Formula, Symmetry, Case, Theory, Remark, Transition level above valence band (+1/0) [eV]
magnesium platinum molybdenum oxide (MgPtMoO₆), No. 182, Mg-site Al (Al(Mg)), ML-r²SCAN with HSE06 band edges, further charges may be stable, 2.15
mercury cadmium telluride (HgCd₃Te₄), No. 215, Hg-site La (La(Hg)), ML-r²SCAN+rVV10 with HSE06 band edges, further charges may be stable, 1.10
barium uranium arsenide (Ba₂UAs₃), No. 12, As-on-Ba antisite defect (As(Ba)), ML-r²SCAN with HSE06 band edges, further charges may be stable, 0.67
SbAsF₈, No. 11, missing F atom (v(F)), ML-r²SCAN with HSE06 band edges, further charges may be stable, 3.22
barium metatantalate, No. 12, Ba-site La (La(Ba)), ML-HSE06, further charges may be stable, 4.98
rhenium ditelluride, No. 187, Re-on-Te antisite defect (Re(Te)), ML-HSE06, further charges may be stable, 0.31
barium magnesium fluoride, No. 36, Mg-site Al (Al(Mg)), ML-HSE06, further charges may be stable, 8.35
InMg₂AsN₄, No. 31, interstitial N (Nᵢ), ML-HSE06, further charges may be stable, 1.22
silver niobium sulfide (Ag₃NbS₄), No. 215, S-site F (F(S)), ML-r²SCAN+rVV10 with HSE06 band edges, further charges may be stable, 1.38
ErSO₄I, No. 12, Er-site Mg (Mg(Er)), ML-r²SCAN with HSE06 band edges, further charges may be stable; 4f levels left out, 0.45
YSiSe3, R-3, N on Se's site, ML-r²SCAN+rVV10 with HSE06 band edges, further charges may be stable, 0.44
La2SiO5, C2/c, Zr on O's site, ML-HSE06, further charges may be stable, 4.47
rubidium copper vanadium sulfide (RbCu₂VS₄), No. 40, S-site Br (Br(S)), ML-HSE06, further charges may be stable, 0.61
niobium palladium selenide (Nb₂Pd₃Se₈), No. 55, Se-site O (O(Se)), ML-r²SCAN with HSE06 band edges, further charges may be stable, 0.13
CuDy₃GeSe₇, No. 173, Dy-site Ta (Ta(Dy)), ML-HSE06, further charges may be stable; 4f levels left out, 1.12
C₅H₃BrN₂S, No. 14, S-site As (As(S)), ML-HSE06, further charges may be stable, 0.50